Surrogate-model predictions

Compound; Space group; Case; Functional; Result
4H-SiC; -; complex of Ag at a site normally held by Si and P occupying one Si site at nearest-neighbour separation; ML-predicted HSE06; binding energy (positive if they attract) (Ag_Si(-1) + P_Si(+1) → Ag_Si–P_Si(0)) 0.71 eV
hexagonal La2O3; -; nearest-neighbour configuration of Ca at a site normally held by La and substitutional Al on the La site; estimated HSE06; binding energy (positive if they attract) (Al_La(0) + Ca_La(-1) → Al_La–Ca_La(-1)) 0.12 eV
wurtzite GaN; -; lutetium at a gallium site paired with a beryllium atom at an interstitial site; ML-estimated HSE06; binding energy for all-neutral constituents 0.36 eV
baddeleyite-type HfO2; -; Lu_Hf-Mn_i complex; ML-predicted HSE06; binding energy (positive if they attract) (Fermi level at the host's own trapped hole's level) 0.88 eV
cubic ZnS; -; complex of P in place of one Zn atom and an Y_Zn substitution; estimated HSE06; binding energy (Fermi level at mid-gap) -0.06 eV
zinc-blende GaAs; -; complex of lanthanum in place of one gallium atom and silicon on the arsenic site; ML-predicted HSE06; binding energy (positive if they attract) (Fermi level at mid-gap) -0.08 eV
bixbyite In2O3; -; interstitial C atom directly beside one Sc atom in place of a host In atom; ML-estimated HSE06; binding energy (positive if they attract) (Sc_In(0) + C_i(+1) → Sc_In–C_i(+1)) 0.35 eV
rutile SnO2; P42/mnm; N on O's site next to Si on O's site; estimated HSE06; Fermi-level-dependent binding energy at the conduction band's bottom 0.87 eV
Si-I; -; complex of substitutional Ag on the Si sublattice and a Si_i interstitial; ML-predicted HSE06; charge-conserving binding energy for Ag_Si(0) + Si_i(0) → Ag_Si–Si_i(0) 3.09 eV
cubic Y2O3; -; C on Y's site next to Zn on Y's site; ML-predicted HSE06; binding energy for C_Y(+1) + Zn_Y(0) → C_Y–Zn_Y(+1) 1.3 eV
InGaZnO4; P2/m; B_In-N_O pair, an ordered alloy; surrogate HSE06; charge-conserving binding energy for B_In(0) + N_O(-1) → B_In–N_O(-1) 0.26 eV
beta-Si3N4; -; complex of a sulfur atom occupying a nitrogen site and interstitial iron; estimated HSE06; stabilization energy of the pair in S_N(-1) + Fe_i(-1) → S_N–Fe_i(-2) 1.15 eV
m-ZrO2; -; Zn-on-Zr substitution in the first coordination shell of the Cl-on-O substitution; ML-HSE06; pair binding energy (Cl_O(+3) + Zn_Zr(0) → Cl_O–Zn_Zr(+3)) 1.94 eV
zircon-type HfSiO4; -; complex of substitutional indium on the hafnium sublattice and a missing hafnium atom; ML-predicted HSE06; association energy for In_Hf(-1) + v_Hf(-4) → In_Hf–v_Hf(-5) -1.24 eV
zinc-blende SiGe; -; extra, interstitial H atom next to a Ni_i interstitial, an ordered alloy; ML-predicted HSE06; binding energy (positive if they attract) (H_i(-1) + Ni_i(0) → H_i–Ni_i(-1)) 0.46 eV
wurtzite AlN; -; 1NN complex of Ti at a site normally held by Al with interstitial H; ML-predicted HSE06; energy lowering upon pairing, Ti_Al(+1) + H_i(+1) → Ti_Al–H_i(+2) -0.44 eV
zinc-blende GaP; F-43m; Zr occupying one Ga site and substitutional Ca on the Ga site on neighbouring sites; ML-predicted HSE06; binding energy (positive if they attract) (between neutral defects) 2.26 eV
bixbyite Sc2O3; -; Al on Sc's site next to Zn on Sc's site; ML-estimated HSE06; reaction energy gain for Al_Sc(+1) + Zn_Sc(+1) → Al_Sc–Zn_Sc(+2) 0.41 eV
alpha-quartz SiO2; -; one Li atom in an interstitial position and O at an interstitial site side by side; surrogate HSE06; binding energy for Li_i(+1) + O_i(0) → Li_i–O_i(+1) 0.24 eV
2H-MoS2; -; nearest-neighbor pair of Ti on the Mo site and As at a Mo site; ML-estimated HSE06; fixed-charge binding energy for As_Mo(-1) + Ti_Mo(-2) → As_Mo–Ti_Mo(-3) -0.72 eV
bulk 2H-WS2; -; Hf-on-W substitution adjacent to one O atom in an interstitial position; ML-HSE06; pair binding energy (Hf_W(-1) + O_i(0) → Hf_W–O_i(-1)) 0.54 eV
zinc-blende InP; -; Ga atom occupying an In site paired with a Ti atom occupying an In site; ML-HSE06; reaction energy gain for Ga_In(0) + Ti_In(0) → Ga_In–Ti_In(0) -0.03 eV
β-Ga2O3; -; beryllium substituting for gallium next to a Ga_O substitution; estimated HSE06; pair binding energy for a Fermi level at the conduction band's bottom -0.22 eV
θ-Al2O3; -; nearest-neighbour configuration of the Zn-on-Al substitution and an extra Cl atom between lattice sites; surrogate HSE06; charge-conserving binding energy for Zn_Al(-1) + Cl_i(+1) → Zn_Al–Cl_i(0) 1.1 eV